Estimates, from a fitted model

# ML-estimated lattice constant a [nm]; ML-estimated thermal conductivity k [W m⁻¹ K⁻¹]; ML-estimated heat of formation [eV/atom]
cubic BaLi2.01Cd10.99 (Fm-3c) 1.233, 28, -0.20
tetragonal Rb2CaGeO4 (I-4) 0.716, 1.9, -2.35
PbFe1.8Sb0.2Te4 (R-3m) 0.756, 1.0, -0.21
hexagonal CeOsSn (P-62m) 0.709, 2.4, -0.57
Pr2Ge2O7 (Fd-3m) 1.002, 4.0, -2.92
cubic Co21.72Ta1.28B6 (Fm-3m) 1.114, 7.9, -0.21
cubic Nb3Rh0.22Au0.78 (Pm-3n) 0.5411, 8, -0.15
Nd3BSeO9 (P63) 0.892, 1.6, -2.92
Er3PbO (Pm-3m) 0.4692, 6.2, -1.59
cubic SrSb3 (Pm-3m) 0.5845, 6.9, -0.57
tetragonal PrKTeO (P4/nmm) 0.4382, 2.1, -2.34
tetragonal Sr2BaCl2O2 (I4/mmm) 0.4254, 1.5, -3.07
tetragonal SmSb0.97Te1.03 (P4/nmm) 0.4333, 11, -1.30
rhombohedral Al3Cu5Cl12 (R-3c) 0.678, 0.70, -1.32
Nb6FeTe2 (P-62m) 0.761, 7.8, -0.25
tetragonal ZnSn (P4/mmm) 0.3388, 79, -0.02